Calculated results with some random noise added

approximate HSE06 gives the Ga_Sn-N_O complex in α-SnO a binding energy with the Fermi level at the valence band's top of 0.86 eV.